Surrogate-model predictions

LiPd (0001)/TaS2 (0001) interface
functional: ML-predicted r²SCAN+rVV10
work of separation: 2.82 J/m²

ilmenite-type CaSnO3 (0001)/Hf2N2S (0001) interface
functional: ML-predicted r²SCAN+rVV10
work of separation: 0.5 J/m²

Cmc21 Ca3Ti2O7(110) on Cmc21 Si2N2O(100)
functional: ML-predicted r²SCAN+rVV10
work of separation: 2.8 J/m²

GaSb (100)/Ca4As2O (001) interface
functional: ML-predicted r²SCAN+rVV10
work of separation: 0.85 J/m²